Approximate values from a learned model (not calculations).

At the ML-r2SCAN+U level, MnZnBaF₆ (P312) (remark: without LO-TO splitting) shows a highest zone-center phonon of 429 cm⁻¹.
According to ML-r2SCAN+rVV10, NaLiZnTe2 (P3m1) (remark: without LO-TO splitting) has a highest zone-center phonon of 336 cm⁻¹.
At the ML-r2SCAN+rVV10 level, Bi₈Rh₇Ti₉ (F4̄3m) (remark: without LO-TO splitting) shows a highest zone-center phonon of 252 cm⁻¹.
At the ML-r2SCAN meta-GGA level, GaAlNb₂Ba₄O₁₂ (P2₁) (remark: without LO-TO splitting) shows a highest zone-center phonon of 842 cm⁻¹.
At the ML-r2SCAN meta-GGA level, LaTlO3 (R3c) (remark: without LO-TO splitting) shows a highest zone-center phonon of 540 cm⁻¹.
According to ML-r2SCAN+rVV10, Sc₂PbS₄ (Pnma) (remark: without LO-TO splitting) has a highest zone-center phonon of 374 cm⁻¹.
According to ML-HSE06 hybrid DFT, ZrHf₁₄CrO₃₂ (P1) (remark: without LO-TO splitting) has a highest zone-center phonon of 804 cm⁻¹.
At the ML-r2SCAN meta-GGA level, Hg₃FeCs₃Sb₇ (P2₁) (remark: without LO-TO splitting) shows a highest zone-center phonon of 211 cm⁻¹.
At the ML-r2SCAN+rVV10 level, HgNa₂GeTeS₃ (P1̄) (remark: without LO-TO splitting) shows a highest zone-center phonon of 388 cm⁻¹.
According to ML-r2SCAN meta-GGA, InCa₆N₅ (P6₃/mcm) (remark: without LO-TO splitting) has a highest zone-center phonon of 652 cm⁻¹.
At the ML-r2SCAN meta-GGA level, Zn₂PInO₆ (P2₁/c) (remark: without LO-TO splitting) shows a highest zone-center phonon of 916 cm⁻¹.
At the ML-r2SCAN meta-GGA level, Ca₂S₄O₆·2H₂O (C2) (remark: without LO-TO splitting) shows a highest zone-center phonon of 3642 cm⁻¹.
According to ML-r2SCAN meta-GGA, InTl₂P₂S₇ (P1̄) (remark: without LO-TO splitting) has a highest zone-center phonon of 596 cm⁻¹.
At the ML-r2SCAN meta-GGA level, Ti₂Am₂O₇ (Fd3̄m) (remark: without LO-TO splitting) shows a highest zone-center phonon of 729 cm⁻¹.
According to ML-r2SCAN meta-GGA, Ca3In (Pm-3m) (remark: without LO-TO splitting) has a highest zone-center phonon of 175 cm⁻¹.
According to ML-r2SCAN+rVV10, FePO₄ (I4̄) (remark: without LO-TO splitting) has a highest zone-center phonon of 1130 cm⁻¹.
According to ML-r2SCAN meta-GGA, orthorhombic SnMgN₂ (remark: without LO-TO splitting) has a highest zone-center phonon of 673 cm⁻¹.
At the ML-r2SCAN meta-GGA level, La₄Sr (I4/mmm) (remark: without LO-TO splitting) shows a highest zone-center phonon of 123 cm⁻¹.
At the ML-r2SCAN meta-GGA level, Au2PtIn (Fm-3m) (remark: without LO-TO splitting) shows a highest zone-center phonon of 145 cm⁻¹.
According to ML-r2SCAN meta-GGA, Ba8Cu3Ge4PdS16 (I-42m) (remark: without LO-TO splitting) has a highest zone-center phonon of 403 cm⁻¹.
At the ML-r2SCAN meta-GGA level, Ir₃Rh₂Y (P6/mmm) (remark: without LO-TO splitting) shows a highest zone-center phonon of 274 cm⁻¹.
At the ML-r2SCAN meta-GGA level, PdIrZr₃₂Hf₆ (Imma) (remark: without LO-TO splitting) shows a highest zone-center phonon of 209 cm⁻¹.
At the ML-r2SCAN+U level, InV₂TiCa₂O₉ (C2/m) (remark: without LO-TO splitting) shows a highest zone-center phonon of 782 cm⁻¹.
At the ML-r2SCAN meta-GGA level, Al₅Ga₆Fe (Cmmm) (remark: without LO-TO splitting) shows a highest zone-center phonon of 322 cm⁻¹.
At the ML-r2SCANh level, TiTh₇O₁₆ (P1̄) (remark: without LO-TO splitting) shows a highest zone-center phonon of 709 cm⁻¹.
At the ML-r2SCAN+rVV10 level, GdTlSiSe₄ (P2₁) (remark: without LO-TO splitting) shows a highest zone-center phonon of 454 cm⁻¹.
At the ML-r2SCAN meta-GGA level, SrTi4O9 (Pmmn) (remark: without LO-TO splitting) shows a highest zone-center phonon of 920 cm⁻¹.
At the ML-r2SCAN+rVV10 level, ZrPbBa₂Se₅ (Cmc2₁) (remark: without LO-TO splitting) shows a highest zone-center phonon of 240 cm⁻¹.
At the ML-HSE06+D3 level, Cs8KYZr3As8 (C2) (remark: without LO-TO splitting) shows a highest zone-center phonon of 293 cm⁻¹.
At the ML-r2SCANh level, Hg₂Br₅Cl (P2₁/m) (remark: without LO-TO splitting) shows a highest zone-center phonon of 283 cm⁻¹.
According to ML-r2SCAN meta-GGA, tetragonal Y₂Ge₂O₇ (remark: without LO-TO splitting) has a highest zone-center phonon of 882 cm⁻¹.
At the ML-r2SCAN+U level, GeS₂F₁₂ (Pnnm) (remark: without LO-TO splitting) shows a highest zone-center phonon of 879 cm⁻¹.